Rough figures, taken from calculations and perturbed at random

[approximate HSE06] α-Al2O3, N on O's site next to a vacancy of Al (remark: N_O–v_Al(+2) can rearrange into a lower defect; N_O–v_Al can rearrange into a lower defect; v_Al can rearrange into a lower defect): complex binding energy, N_O(+2) + v_Al(0) → N_O–v_Al(+2) = 5.88 eV
[approximate HSE06] monoclinic HfO2, Sc substituting for Hf adjacent to Ti on the Hf sublattice (remark: the host may rearrange around Sc_Hf(+1)): association energy for Sc_Hf(+1) + Ti_Hf(+1) → Sc_Hf–Ti_Hf(+2) = -0.08 eV